Estimates for ideal, clean interfaces

At the ML-predicted r2SCAN+rVV10 level, the La (001)/BaSO4 (100) (baryte structure) interface (remark: this method failed a lab check: a work of adhesion's change between two substrates) shows a work of separation (WoS) of 0.92 J m-2. According to ML-predicted r2SCAN+rVV10, hexagonal Zr (10-10)/orthorhombic AuSn4 (010) has a work of interfacial separation of 2.75 J m-2. At the ML-predicted r2SCAN+rVV10 level, Cmcm SrSn(111) on I4/mmm TaNi2(112) shows a work of interfacial separation of 2.31 J m-2. At the ML-predicted r2SCAN+rVV10 level, orthorhombic Nb2B3 (010)/β′-TaRu (111) shows a work of interfacial separation of 4.4 J m-2. According to ML-predicted r2SCAN+rVV10, P63/mmc Tm(10-10) on I4/m Nb21S8(110) has a work of interfacial separation of 3.19 J m-2. According to ML-predicted r2SCAN+rVV10, monoclinic MoO2 (10-1)/rhombohedral AgScO2 (0001) (remark: this method failed a lab check: work of separation) has a work of interfacial separation of 0.99 J m-2. At the ML-predicted r2SCAN+rVV10 level, hexagonal YCu5 (10-10)/tetragonal FePd (101) shows a work of interfacial separation of 3.06 J m-2. At the ML-predicted r2SCAN+rVV10 level, tetragonal Hf2Ge (112)/fluorite-type NiSi2 (110) shows a work of interfacial separation of 3.07 J m-2. At the ML-predicted r2SCAN+rVV10 level, β-Ta2N (11-2-1)/cubic CoGa (110) shows a work of interfacial separation of 3.49 J m-2. At the ML-predicted r2SCAN+rVV10 level, tetragonal Ta2Ni (110)/hcp Er (10-11) shows a work of interfacial separation of 3.81 J m-2. According to ML-predicted r2SCAN+rVV10, trigonal Ge2Sb2Te5 (0001)/orthorhombic GeS (001) has a work of interfacial separation of 0.23 J m-2. According to ML-predicted r2SCAN+rVV10, Fm-3m PtSn2(110) on F-43m InSb(100) (remark: this method failed a lab check: work of separation) has a work of interfacial separation of 0.78 J m-2. At the ML-predicted r2SCAN+rVV10 level, FeB-type ZrGe (001)/tetragonal CoPt (001) shows a work of interfacial separation of 3.77 J m-2. At the ML-predicted r2SCAN+rVV10 level, R-3m Bi3Se4(0001) on P63/mmc Pm(0001) shows a work of interfacial separation of 2.66 J m-2. At the ML-predicted r2SCAN+rVV10 level, orthorhombic NiSi (001)/L12 NbRh3 (100) shows a work of interfacial separation of 4.48 J m-2. According to ML-predicted r2SCAN+rVV10, hexagonal Cd (10-10)/hexagonal VB2 (10-11) has a work of interfacial separation of 1.5 J m-2. According to ML-predicted r2SCAN+rVV10, bcc Na (110)/1T-PdTe2 (0001) has a work of interfacial separation of 1.22 J m-2. At the ML-predicted r2SCAN+rVV10 level, P63/mmc Zr2InN(0001) on Im-3m Ta(110) shows a work of interfacial separation of 4.24 J m-2. According to ML-predicted r2SCAN+rVV10, Ta(110) on B-ended TiB2(0001) (aluminium diboride structure) (remark: this method has passed no lab check, and failed one on pairs that react) has a work of separation (WoS) of 7.42 J m-2. At the ML-predicted r2SCAN+rVV10 level, cubic Co2MnSi (111)/tetragonal Zr2Ni (110) shows a work of interfacial separation of 4.55 J m-2. At the ML-predicted r2SCAN+rVV10 level, Im-3m Cs(100) on F-43m DyNiSb(100) (remark: this method failed a lab check: work of separation) shows a work of interfacial separation of 1.01 J m-2. According to ML-predicted r2SCAN+rVV10, Pm-3m HoTl(100) on Im-3m Na(100) has a work of interfacial separation of 1.08 J m-2. At the ML-predicted r2SCAN+rVV10 level, Ce(111) on BaO-ended BaSnO3(001) (cubic perovskite structure) (remark: this method failed a lab check: a work of adhesion's change between two substrates) shows a work of separation (WoS) of 1.48 J m-2. According to ML-predicted r2SCAN+rVV10, tetragonal Nb5Te4 (100)/rhombohedral Sb2Te2Se (0001) (remark: this method failed a lab check: work of separation) has a work of interfacial separation of 0.19 J m-2. According to ML-predicted r2SCAN+rVV10, the Os (0001)/TiSi2 (111) (C49 structure) interface (remark: this method has passed no lab check, and failed one on pairs that react) has a work of separation (WoS) of 4.14 J m-2. According to ML-predicted r2SCAN+rVV10, hexagonal Zr (0001)/rocksaline MgMoN2 (0001) (remark: this method failed a lab check: work of separation) has a work of interfacial separation of 2.17 J m-2. According to ML-predicted r2SCAN+rVV10, fluorite ThO2 (110)/cubic InSb (110) has a work of interfacial separation of 0.45 J m-2. According to ML-predicted r2SCAN+rVV10, Ag(111) on NbSi2(11−21) (C40 structure) (remark: this method has passed no lab check, and failed one on pairs that react) has a work of separation (WoS) of 2.21 J m-2. According to ML-predicted r2SCAN+rVV10, bcc Nb (100)/WC-type MoP (10-10) has a work of interfacial separation of 4.89 J m-2. At the ML-predicted r2SCAN+rVV10 level, fcc Rh (111)/cubic NbC (100) shows a work of interfacial separation of 3.51 J m-2. According to ML-predicted r2SCAN+rVV10, MAX-phase Zr2InN (0001)/orthorhombic SrNbO3 (010) has a work of interfacial separation of 2.8 J m-2. According to ML-predicted r2SCAN+rVV10, the Ba (110)/WSi-ended W5Si3 (110) (W5Si3 structure) interface (remark: this method has passed no lab check, and failed one on pairs that react) has a work of separation (WoS) of 2.08 J m-2.